Machine-learning estimates, not calculations

Crystal	Symmetry	Case	Method	Result
beta-Si3N4	-	Li on Si's site next to a vacancy of Si	estimated HSE06	binding energy for Li_Si(-1) + v_Si(-2) → Li_Si–v_Si(-3) 0.49 eV
wurtzite GaN	-	complex of the Li-on-Ga substitution and a single W atom replacing Ga at nearest-neighbour separation	ML-HSE06	energy gain upon Li_Ga(-1) + W_Ga(+3) → Li_Ga–W_Ga(+2) 1.83 eV
α-Al2O3	R-3c	Si on O's site next to Sr on Al's site	estimated HSE06	binding energy (positive if they attract) (Si_O(-2) + Sr_Al(-1) → Si_O–Sr_Al(-3)) -0.25 eV
monoclinic ZrO2	-	Al on Zr's site next to interstitial N	ML-predicted HSE06	binding energy (positive if they attract) (Al_Zr(-1) + N_i(-2) → Al_Zr–N_i(-3)) -0.02 eV
zinc-blende GaAs	-	one Si atom in place of a host As atom directly beside Ca substituting for Ga	ML-predicted HSE06	complex binding energy for total charge 0 0.14 eV
hafnon, HfSiO4	-	In_Si-Sc_Hf pair	estimated HSE06	charge-conserving binding energy for In_Si(0) + Sc_Hf(-1) → In_Si–Sc_Hf(-1) 0.3 eV
2H-WSe2	P63/mmc	Cl replacing a Se atom beside Ba on the W site	surrogate HSE06	complex binding energy for total charge 0 1.46 eV
4H-SiC	-	nearest-neighbour configuration of an extra Fe atom between lattice sites and the Cl-on-C substitution	surrogate HSE06	binding energy, neutral complex from neutral partners 1.04 eV
InGaZnO4	P2/m	Be on In's site next to N on O's site, an ordered alloy	surrogate HSE06	binding energy (positive if they attract) (between neutral defects) 0.58 eV
monoclinic HfO2	P21/c	first-neighbour pair formed by C at a site normally held by O and Cr at an interstitial site	ML-HSE06	binding energy (positive if they attract) (between neutral defects) 3.36 eV
rock-salt MgO	-	nearest-neighbour pair of Se substituting for O and the Cl-on-O substitution	surrogate HSE06	binding energy when E_F lies at mid-gap 0.14 eV
cubic diamond (C)	-	first-neighbour pair formed by interstitial Ni and substitutional N on the C site	ML-predicted HSE06	binding energy associated with N_C(0) + Ni_i(0) → N_C–Ni_i(0) 2.05 eV
rutile GeO2	-	first-neighbour pair formed by the Ca-on-Ge substitution and the Hf-on-Ge substitution	ML-predicted HSE06	binding energy with the Fermi level at mid-gap 0.12 eV
zinc-blende SiGe	-	V_Ge vacancy beside C replacing a Ge atom, an ordered alloy	ML-HSE06	neutral binding energy 0.19 eV
rutile SnO2	-	indium at a tin site next to silicon on the tin site	ML-predicted HSE06	defect-pair binding energy for In_Sn(0) + Si_Sn(+1) → In_Sn–Si_Sn(+1) 0.64 eV
α-quartz SiO2	-	As_Si substitution next to an extra, interstitial Cu atom	ML-estimated HSE06	binding energy associated with As_Si(-1) + Cu_i(-1) → As_Si–Cu_i(-2) 0.26 eV
BN	F-43m	P_B-Co_i pair	surrogate HSE06	binding energy (positive if they attract) (P_B(0) + Co_i(+1) → P_B–Co_i(+1)) 1.82 eV
silicon	-	C_Si-Si_i complex	ML-estimated HSE06	binding energy (positive if they attract) (Fermi level at the valence band's top) 0.77 eV
wurtzite AlN	P63mc	Ga_N-Ge_Al complex	estimated HSE06	complex binding energy for total charge 0 1.61 eV
wurtzite ZnO	-	one Zn atom in an interstitial position in the first coordination shell of the C_O substitutional defect	surrogate HSE06	binding energy at E_F = the conduction band's bottom 2.17 eV
monoclinic Ga2O3	-	single F interstitial directly beside a single La atom replacing Ga	ML-predicted HSE06	fixed-charge binding energy for La_Ga(0) + F_i(-1) → La_Ga–F_i(-1) 0.74 eV
bulk 2H-MoS2	-	nearest-neighbor pair of W substituting for Mo and Re on the Mo site	surrogate HSE06	binding energy of the 0 complex -0.17 eV
zinc-blende BAs	-	first-neighbour pair formed by a vacancy on the As sublattice and the S_As substitutional defect	surrogate HSE06	charge-conserving binding energy for S_As(+1) + v_As(0) → S_As–v_As(+1) 0.43 eV
HfZrO4	Pc	complex of an Al atom occupying a Hf site and Sr at a Hf site, an ordered alloy	ML-estimated HSE06	binding energy of the neutral pair 1.42 eV
zinc-blende InP	F-43m	complex of W at a site normally held by In and an interstitial Na atom at nearest-neighbour separation	ML-estimated HSE06	binding energy (attraction positive) for W_In(+1) + Na_i(+1) → W_In–Na_i(+2) -0.14 eV
cubic AlAs	-	extra, interstitial Na atom beside a vacancy on the As site	ML-predicted HSE06	binding energy of the complex formed via v_As(-1) + Na_i(+1) → v_As–Na_i(0) 1 eV
tetragonal SrTiO3	-	nearest-neighbour pair of the Ge-on-Sr substitution and one H atom in an interstitial position	ML-predicted HSE06	pair binding energy (Ge_Sr(+2) + H_i(+1) → Ge_Sr–H_i(+3)) 0.49 eV